Estimates, from a fitted model

For each compound: ML-estimated static dielectric constant ε_s; ML-estimated Young's modulus [GPa]; ML-estimated volume modulus [gigapascals]; ML-estimated highest phonon frequency [meV]; ML-estimated Debye temperature θ_D [K]
NaCaAs0.92P0.08O4 | 9 89 68 114 448
SmTl0.8Cs0.2W2O8 | 16 107 110 113 296
MnGePbO4 | 17 86 78 99.9 317
NiTe2PbO7 | 16 130 94 96.4 339
RbTaSe3 | 24 30.3 25.4 31.9 148
ErTiO3 | 15 196 169 79.6 457
Y2MgSiO6 | 13 237 172 103 620
AgBiSWO8 | 27 74 67 146 270